Machine-learning estimates, not calculations

CuAu-type In0.5Ga0.5As, gallium interstitial paired with a hafnium-on-indium substitution, an ordered alloy / estimated hybrid DFT (HSE06) / binding energy (positive if they attract) (Hf_In(+1) + Ga_i(+1) → Hf_In–Ga_i(+2)) -0.03 eV
α-Al2O3 in R-3c, As on O's site next to Li on Al's site / estimated hybrid DFT (HSE06) / binding energy (positive if they attract) (As_O(+4) + Li_Al(+1) → As_O–Li_Al(+5)) 5.44 eV
cubic Y2O3 in No. 206, zirconium-on-yttrium substitution paired with a phosphorus-on-oxygen substitution / ML-estimated hybrid DFT (HSE06) / binding energy (positive if they attract) (P_O(+5) + Zr_Y(+1) → P_O–Zr_Y(+6)) -0.65 eV
HfZrO4 in Pc, O on Hf's site next to Sc on Hf's site, an ordered alloy / ML-predicted hybrid DFT (HSE06) / binding energy (positive if they attract) (O_Hf(+1) + Sc_Hf(-1) → O_Hf–Sc_Hf(0)) 0.45 eV
zinc-blende BN, carbon-on-nitrogen substitution paired with an arsenic-on-nitrogen substitution / estimated hybrid DFT (HSE06) / binding energy (positive if they attract) (between neutral defects) 0.78 eV
zinc-blende GaP in F-43m, interstitial C next to interstitial H / surrogate hybrid DFT (HSE06) / binding energy (positive if they attract) (Fermi level at mid-gap) 1.88 eV
rutile TiO2, tantalum-on-titanium substitution paired with a molybdenum-on-titanium substitution / surrogate hybrid DFT (HSE06) / binding energy (positive if they attract) (Fermi level at the host's own trapped hole's level) -0.02 eV
m-HfO2, lithium at an interstitial site paired with a phosphorus-on-hafnium substitution / surrogate hybrid DFT (HSE06) / binding energy (positive if they attract) (P_Hf(-1) + Li_i(+1) → P_Hf–Li_i(0)) 0.98 eV
4H-SiC, tungsten-on-silicon substitution paired with a gallium-on-silicon substitution / ML-estimated hybrid DFT (HSE06) / binding energy (positive if they attract) (between neutral defects) 2.3 eV
diamond (C), potassium at an interstitial site paired with hydrogen at an interstitial site / surrogate hybrid DFT (HSE06) / binding energy (positive if they attract) (H_i(0) + K_i(+1) → H_i–K_i(+1)) 0.44 eV
rutile SnO2 in P42/mnm, Sc on Sn's site next to interstitial C / surrogate hybrid DFT (HSE06) / binding energy (positive if they attract) (Fermi level at the conduction band's bottom) 1 eV
alpha-GaN, fluorine at an interstitial site paired with a rhenium-on-gallium substitution / estimated hybrid DFT (HSE06) / binding energy (positive if they attract) (Re_Ga(0) + F_i(-1) → Re_Ga–F_i(-1)) 0.5 eV
Si-I, iron at an interstitial site paired with an antimony substitutional / estimated hybrid DFT (HSE06) / binding energy (positive if they attract) (Sb_Si(+1) + Fe_i(+1) → Sb_Si–Fe_i(+2)) -0.4 eV
calcium fluoride CaF2 in No. 225, chlorine at an interstitial site paired with a fluorine-site vacancy / ML-estimated hybrid DFT (HSE06) / binding energy (positive if they attract) (v_F(+1) + Cl_i(+1) → v_F–Cl_i(+2)) 0.16 eV
InGaZnO4 in P2/m, Ga on O's site next to Nb on Zn's site, an ordered alloy / ML-estimated hybrid DFT (HSE06) / binding energy (positive if they attract) (Ga_O(+5) + Nb_Zn(+3) → Ga_O–Nb_Zn(+8)) -2.76 eV
baddeleyite (ZrO2), zirconium-site vacancy paired with a scandium-on-zirconium substitution / surrogate hybrid DFT (HSE06) / binding energy (positive if they attract) (Sc_Zr(-1) + v_Zr(0) → Sc_Zr–v_Zr(-1)) 0.22 eV
zinc-blende Si0.5Ge0.5, bismuth-on-germanium substitution paired with a boron-on-silicon substitution, an ordered alloy / ML-estimated hybrid DFT (HSE06) / binding energy (positive if they attract) (B_Si(-1) + Bi_Ge(+1) → B_Si–Bi_Ge(0)) 0.56 eV
zinc-blende GaAs in No. 216, lithium at an interstitial site paired with a tungsten-on-gallium substitution / ML-hybrid DFT (HSE06) / binding energy (positive if they attract) (W_Ga(0) + Li_i(+1) → W_Ga–Li_i(+1)) 0.19 eV
zinc-blende InP in No. 216, potassium at an interstitial site paired with antisite phosphorus on the indium sublattice / ML-predicted hybrid DFT (HSE06) / binding energy (positive if they attract) (Fermi level at the valence band's top) -0.55 eV
β-Ga2O3 in No. 12, nickel at an interstitial site paired with a carbon-on-oxygen substitution / surrogate hybrid DFT (HSE06) / binding energy (positive if they attract) (C_O(0) + Ni_i(+2) → C_O–Ni_i(+2)) 0.84 eV
alpha-quartz SiO2 in P3221, Fe on Si's site next to interstitial O / surrogate hybrid DFT (HSE06) / binding energy (positive if they attract) (Fe_Si(0) + O_i(+1) → Fe_Si–O_i(+1)) 1.45 eV
wurtzite ZnO in P63mc, Al on Zn's site next to interstitial N / ML-predicted hybrid DFT (HSE06) / binding energy (positive if they attract) (Al_Zn(+1) + N_i(0) → Al_Zn–N_i(+1)) 0.23 eV
diamond-cubic Ge in No. 227, copper at an interstitial site paired with a nitrogen substitutional / ML-hybrid DFT (HSE06) / binding energy (positive if they attract) (N_Ge(-1) + Cu_i(+1) → N_Ge–Cu_i(0)) 1.11 eV
wurtzite AlN in No. 186, lanthanum-on-aluminum substitution paired with an iron-on-aluminum substitution / surrogate hybrid DFT (HSE06) / binding energy (positive if they attract) (Fe_Al(+1) + La_Al(+1) → Fe_Al–La_Al(+2)) 0.14 eV